Estimates for ideal, clean interfaces

titanium disilicide (010) (Cmcm) deposited on CuMnAs(100) by ML-estimated r²SCAN+rVV10 -> work of separation 2.55 J/m²
ruthenium dioxide (110) deposited on cobalt triantimonide (110) by ML-estimated r²SCAN+rVV10 (remark: this method failed a lab check: work of separation) -> work of separation 1.82 J/m²
iridium oxide (101) deposited on bismuth oxyselenide (112) by ML-estimated r²SCAN+rVV10 (remark: this method failed a lab check: work of separation) -> work of separation 0.84 J/m²
PtCoO<sub>2</sub>(01-12) deposited on LiPd(10-10) by ML-estimated r²SCAN+rVV10 -> work of separation 2.6 J/m²
titanium aluminide (110) deposited on Pt<sub>3</sub>Si(11-1) by ML-estimated r²SCAN+rVV10 -> work of separation 4.28 J/m²
Nb<sub>3</sub>Al<sub>2</sub>C(100) deposited on Sr<sub>3</sub>SiO(010) by ML-estimated r²SCAN+rVV10 (remark: this method failed a lab check: work of separation) -> work of separation 2.04 J/m²
ruthenium dioxide (100) deposited on hexagonal cadmium selenide (11-20) by ML-estimated r²SCAN+rVV10 (remark: this method failed a lab check: work of separation) -> work of separation 0.53 J/m²
CaIn<sub>2</sub>P<sub>2</sub>(10-10) deposited on tungsten disulfide (0001) by ML-estimated r²SCAN+rVV10 -> work of separation 0.32 J/m²
lead(II) oxide (001)–scandium(0001) interface by ML-estimated r²SCAN+rVV10 (remark: this method failed a lab check: a work of adhesion's change between two substrates) -> work of separation 0.85 J/m²
cobalt monosilicide (100) deposited on Ti<sub>2</sub>AlC(0001) by ML-estimated r²SCAN+rVV10 -> work of separation 4.57 J/m²
BaNbO<sub>3</sub>(100) deposited on SrTl(100) by ML-estimated r²SCAN+rVV10 -> work of separation 2.29 J/m²
niobium gallium carbide (0001) deposited on lead(111) by ML-estimated r²SCAN+rVV10 -> work of separation 2.65 J/m²
neodymium gallate (001) deposited on boron phosphide (110) by ML-estimated r²SCAN+rVV10 -> work of separation 2.24 J/m²
Ir<sub>2</sub>Si(010) deposited on tantalum nitride (10-11) (P-62m) by ML-estimated r²SCAN+rVV10 -> work of separation 3.8 J/m²
P63/mmc Ti2AlC(0001) on P-3m1 Ag2F(01-11) by ML-estimated r²SCAN+rVV10 -> work of separation 4.13 J/m²
P4/mmm PdHg(110) on Fm-3m YH2(111) by ML-estimated r²SCAN+rVV10 -> work of separation 1.74 J/m²